NbLi₃ (space group Cmcm) by ML-r2SCAN, quasi-harmonic to first order -> mean linear thermal expansion coefficient at 300 K from r2SCAN 25 ppm/°C
NaH₂AsO₄·H₂O (space group P2₁/m) by ML-r2SCAN+rVV10 -> formation energy -1.3 eV atom⁻¹
Ag₂Ga₂Sn (space group P4/mbm), v_Sn⁰ defect, under tin-rich conditions by ML-r²SCAN -> E_f 0.2 eV
a-Ge₀.₈Sc₀.₂O₁.₉ on silicon by ML-r2SCAN with hybrid band edges (remark: a learned potential made the glass; this method failed a lab check) -> electron tunneling barrier 0.7 eV
Ti₄CSn₃ (space group R3̄m) by ML-r²SCAN -> free-carrier plasma frequency 3.6 eV
sodium antimonate/Ca₀.₅Pb₀.₅SnO₃, pseudomorphic on BaTiO₃(001) by an ML model of a dielectric-dependent hybrid+SOC (remark: this method failed a lab check) -> valence-band edge of NaSbO₃ above that of Ca₀.₅Pb₀.₅SnO₃ -1.3 eV
RaSr₂In₆O₁₂ (space group P6̄) by ML-r²SCAN -> formation energy -2.2 eV atom⁻¹
BaAgScS₃ (space group P2₁/m) by ML-r²SCAN -> hole mass 0.9 m_0
ZrO₂ (space group P2₁/c), Cr_Zr defect by an ML model of the study of a defect (r2SCAN, against HSE06's band edges) (remark: further charges may be stable) -> energy of formation of the defect with the Fermi energy at the gap centre, in the growth limit that favours it 1.0 eV
gallium nitride (0001) with a ruthenium diboride overlayer by ML-r2SCAN with HSE06 band edges (remark: this method failed a lab check) -> n-type Schottky barrier height 1.1 eV
amorphous 26.8P₂O₅–49.3SiO₂–14.1B₂O₃–9.9BaO (mol%) by ML-r2SCAN+rVV10 (remark: a learned potential made the glass) -> formation energy E_f -2.7 eV atom⁻¹
ordered BeTe₀.₈Se₀.₂ (space group P3m1) by ML-r²SCAN -> isotopically pure average lattice thermal conductivity at 300 K (r2SCAN, BTE) 53 W/m-K
amorphous Ge37Zn19Sb44 by ML-r²SCAN (remark: a learned potential made the glass) -> static relative permittivity εr 27
C₁₃H₁₆FP₅O₂S₂ (space group P1̄) by ML-r2SCAN+rVV10 -> hole mass 9 m_0
Pu(IO₃)₄ (space group P4₂/n) by ML-r2SCAN+rVV10 -> hole mass 13 m_0
orthorhombic disilicon dinitride oxide (010)/cubic copper(I) chloride (110) heterojunction by ML-r2SCAN+rVV10 with HSE06 band edges -> valence-band edge of Si₂N₂O above that of CuCl -1.7 eV
AgCo4InSe8 (space group F-43m), (111) surface, from the bulk band edges by ML-r2SCAN+rVV10 -> ionization potential (IP) 4.9 eV
tantalum(110)/tungsten carbide-type tantalum nitride (101̄0) by ML-r2SCAN+rVV10 (remark: this method failed a lab check) -> reversible work per unit area to separate the interface into two free surfaces 4.0 J/m2
amorphous 68HfO₂–15MgO–9SiO₂–8ZrO₂ (mol%) by ML-r²SCAN (remark: a learned potential made the glass) -> static relative permittivity εr 17
Zn2ZrGeN4 (space group Pmn21) by ML-r²SCAN -> shear modulus μ 67 GPa
TiTlPb (space group I4) by ML-r²SCAN -> formation energy 0.0 eV atom⁻¹
amorphous As95Sr5 oxide by ML-r2SCAN with HSE06's shift (remark: a learned potential made the glass; this method failed a lab check) -> estimated Tauc gap energy ET 4.3 eV
Sr₂NiTeO₆ (space group I4/m) by ML-r2SCAN+U -> bulk elastic modulus 142 GPa
GeSiSb (space group Cc), (201̄) slab by an ML model of the study of adsorption in HSE06+D4 (starting from r2SCAN's structures) -> adsorption energy of fluorine from HSE06 with the D4 dispersion correction -0.6 eV